Estimates, from a fitted model

# ML-estimated band-gap energy [eV]
La1.88Lu0.12O3: 5.38
Si0.068Ge0.916Sn0.0152Al0.0008: 0.71
Al2BaGa2O7: 5.34
K2Cd0.03Zn0.97S2: 3.80
CsLi2TeS6: 2.23
Ag3As5Ca4Co2: 0.48
cubic Zn0.81Sn0.19Se (Fm-3m, no. 225): 1.62
H8InN4Na: 3.57
rhombohedral ClNSi (R-3m, no. 166): 5.88
Nd0.95Gd0.05ScO3: 5.63
Lu2O28Sn8Sr9: 4.49
trigonal CaMg0.9Sr1.1N2 (P-3m1, no. 164): 2.60
Eu0.66Ba0.34Se: 2.21
TmY0.1Bi1.9BrO4: 2.43
ordered Rb0.5Na0.5Br: 6.74
O11Sr3Tm2Zn5: 3.72
Ba2KS5Tl3: 2.00
Ir0.67Se1.5O0.5: 0.79
Rb2Sn2Br3I3: 1.73
AgAl6NdS11: 2.93
KSn0.9In0.1Cl3: 3.09
Ga3TlSb5: 0.34
Br2ClHg4PSe4: 2.28
Rb0.4Cs0.6Tl0.9Br3: 2.26
Mn0.7Cd0.3Te2: 0.57
Rb2Ce4Cu4S9: 1.71
SiSn0.2Ge0.8: 0.95
Cs2SnBr2.73Cl3.27: 3.64
BaGd0.5Pr1.5Si3O10: 6.36
Cs3NaSe8Si3: 2.79
GeBi0.44Sb1.56Te4: 0.32
Cd2Cl2GaHO3: 4.03